Wherever a method is named below, the value is a machine-learned estimate of what it would give, not a calculation or measurement. Some random noise has been added.

For a pair of adjacent defects in SiGe, ordered as zinc blende (the real alloy is random) comprising a single N atom replacing Ge and a single Pt interstitial, the pair dissociation energy (energy needed to split the neutral pair into isolated neutral defects) expected from ML-HSE06 is 1.70 eV.
With ML-HSE06, the binding energy for the first-neighbour pair formed by S on the Si sublattice and the As_Si substitutional defect in Si (Fd-3m) (remark: all defects neutral) is 1.1 eV.
For the Mg2S2V cluster in Si, ML-HSE06 gives the overall cluster binding energy (all species neutral, positive when more stable than the fully separated parts) as about 8.2 eV.
If you need the binding energy for Au substituting for Ge as a nearest neighbour of an interstitial Ta atom in SiGe (remark: all defects neutral), ML-HSE06 gives about 1.3 eV.
The ML-HSE06 data give the trap binding energy (last interstitial only, all species neutral, positive if trapped) for the Cl_i defect trapped by a monovacancy with three Mg substituted in its first shell in silicon as 4.4 eV.
Turning to interstitial Pd with Ga substituting for Si as its nearest neighbour in SiGe (F-43m) (remark: all defects neutral), the ML-HSE06 pair binding energy amounts to 1.3 eV.
Q: What is the ML-HSE06 neutral-pair binding energy (positive when the pair is more stable than its separate neutral parts) for substitutional Pt on the Si site and the vanadium-on-Si substitution in adjacent positions in the silicon lattice? A: about 1.70 eV.
According to ML-HSE06, the complex binding energy (sum of the two neutral formation energies minus that of the neutral pair) for the nearest-neighbour configuration of an extra Sc atom between lattice sites and vanadium substituting for Ge in SiGe, ordered as zinc blende (the real alloy is random) equals about 1.7 eV.
Here the binding energy (neutral pair relative to its separate neutral parts, positive if bound) for the nearest-neighbour pair of a single O atom replacing Si and an extra B atom between lattice sites in SiGe is given by ML-HSE06 as 4.06 eV.
[ML-HSE06] The pair binding energy (energy of the isolated neutral defects minus that of the neutral pair) for a pair of adjacent defects in SiGe, ordered as zinc blende (the real alloy is random) comprising one Sr atom in place of a host Ge atom and vanadium on the Si sublattice is 2.6 eV.
With exchange and correlation described by ML-HSE06, the pair binding energy (neutral charge states, negative if unbound) for the In_Ge substitutional defect next to the O_Si substitutional defect in SiGe, ordered as zinc blende (the real alloy is random) is about 2.4 eV.
We consider Ga on the Si sublattice in the first coordination shell of a single N interstitial in SiGe, ordered as zinc blende (the real alloy is random), for which the ML-HSE06 binding energy (neutral pair relative to its separate neutral parts, positive if bound) is 1.22 eV.
